Surrogate-model predictions

Q: What does ML-r2SCAN+rVV10 give for Pt(001) on GaN(10−10) (wurtzite structure) (remark: this method failed its lab check)?
A: The ideal work of separation (W_sep) is 2.76 J m⁻².

Task: estimate the ML-r2SCAN+rVV10 result for the cubic YB6 (110)/cubic NiAl (110) interface.
Answer: separation work 2.84 J m⁻²

Task: estimate the ML-r2SCAN+rVV10 result for Im-3m W(110) on Cmcm CaPtO3(110) (remark: this method failed a lab check: work of separation).
Answer: separation work 4.38 J m⁻²

Q: What does ML-r2SCAN+rVV10 give for Fm-3m Co2MnAl(110) on Imma Ca3GeO(121) (remark: this method failed a lab check: work of separation)?
A: The separation work is 1.57 J m⁻².

Task: estimate the ML-r2SCAN+rVV10 result for the tetragonal FePt (101)/fcc Pt (110) interface.
Answer: separation work 3.75 J m⁻²

Task: estimate the ML-r2SCAN+rVV10 result for Sc(0001) on BN(110) (zinc blende structure) (remark: this method failed its lab check).
Answer: ideal work of separation (W_sep) 2.6 J m⁻²

Q: What does ML-r2SCAN+rVV10 give for Fm-3m Al(111) on Pnma YCuS2(100) (remark: this method failed a lab check: work of separation)?
A: The separation work is 0.58 J m⁻².

Task: estimate the ML-r2SCAN+rVV10 result for the orthorhombic Bi2TeO6 (010)/spinel MgIn2S4 (100) interface.
Answer: separation work 1.17 J m⁻²

Task: estimate the ML-r2SCAN+rVV10 result for Im-3m Cs(110) on Pa-3 PdAs2(100).
Answer: separation work 1.11 J m⁻²

Q: What does ML-r2SCAN+rVV10 give for the Ni (001)/BaO-terminated BaSnO3 (001) interface (remark: this method failed a lab check: a work of adhesion's change between two substrates)?
A: The ideal work of separation (W_sep) is 1.02 J m⁻².

Q: What does ML-r2SCAN+rVV10 give for the cubic TiC (100)/monoclinic Nb2Se (100) interface?
A: The separation work is 1.95 J m⁻².

Task: estimate the ML-r2SCAN+rVV10 result for the hexagonal MoN (10-11)/fcc Pt (111) interface.
Answer: separation work 3.67 J m⁻²

Q: What does ML-r2SCAN+rVV10 give for the hexagonal Nb3Te4 (10-10)/CsCl-type NdCd (110) interface?
A: The separation work is 1.65 J m⁻².

Task: estimate the ML-r2SCAN+rVV10 result for the orthorhombic Ca2SnO4 (010)/cubic BaO (100) interface.
Answer: separation work 1.18 J m⁻²

Task: estimate the ML-r2SCAN+rVV10 result for the orthorhombic Hf3AlN (001)/hexagonal LaCu2 (10-11) interface.
Answer: separation work 2.55 J m⁻²

Q: What does ML-r2SCAN+rVV10 give for the cubic LaNi2 (111)/orthorhombic YAlO3 (110) interface (remark: this method failed a lab check: work of separation)?
A: The separation work is 2.1 J m⁻².

Task: estimate the ML-r2SCAN+rVV10 result for the cubic NiAl (110)/fcc Pt (110) interface.
Answer: separation work 4.63 J m⁻²

Q: What does ML-r2SCAN+rVV10 give for the tetragonal FeF2 (001)/rhombohedral Ga3PO7 (11-20) interface?
A: The separation work is 2.09 J m⁻².

Task: estimate the ML-r2SCAN+rVV10 result for TiAl(101) on KMgF3(110) (cubic perovskite structure) (remark: this method failed a lab check: a work of adhesion's change between two substrates).
Answer: ideal work of separation (W_sep) 0.71 J m⁻²

Task: estimate the ML-r2SCAN+rVV10 result for the hexagonal ZrB2 (0001)/cubic YMg (110) interface.
Answer: separation work 4.41 J m⁻²

Q: What does ML-r2SCAN+rVV10 give for Pm-3m CsBr(110) on R-3m CaCN2(11-20)?
A: The separation work is 0.65 J m⁻².

Q: What does ML-r2SCAN+rVV10 give for Im-3m Cs(110) on Pm-3m AuZn(100)?
A: The separation work is 1.01 J m⁻².

Task: estimate the ML-r2SCAN+rVV10 result for the B20 PdGa (100)/tetragonal WSi2 (001) interface.
Answer: separation work 2.8 J m⁻²

Task: estimate the ML-r2SCAN+rVV10 result for Im-3m V(110) on P6/mmm YCu5(11-21).
Answer: separation work 3.57 J m⁻²

Q: What does ML-r2SCAN+rVV10 give for the fcc Al (111)/cubic TaIr3 (111) interface?
A: The separation work is 4.93 J m⁻².

Q: What does ML-r2SCAN+rVV10 give for R-3c NdAlO3(01-12) on Fm-3m MgSe(100)?
A: The separation work is 1.06 J m⁻².

Q: What does ML-r2SCAN+rVV10 give for Pbcn MgNb2O6(100) on Cmc21 Ge2ON2(100)?
A: The separation work is 1.62 J m⁻².

Q: What does ML-r2SCAN+rVV10 give for the cubic ScPd3 (100)/rhombohedral Bi2Te3 (0001) interface (remark: this method failed a lab check: work of separation)?
A: The separation work is 1.53 J m⁻².

Task: estimate the ML-r2SCAN+rVV10 result for I4/m Ta4N5(100) on Cmcm ScSi(010).
Answer: separation work 2.5 J m⁻²

Q: What does ML-r2SCAN+rVV10 give for P2/c ZnWO4(110) on R-3m MgB9N(10-11)?
A: The separation work is 2.32 J m⁻².

Task: estimate the ML-r2SCAN+rVV10 result for Cmc21 Bi2SiO5(100) on P4/nmm SnO(001).
Answer: separation work 0.51 J m⁻²

Task: estimate the ML-r2SCAN+rVV10 result for the rutile IrO2 (110)/hexagonal Ta2GaC (0001) interface.
Answer: separation work 4.97 J m⁻²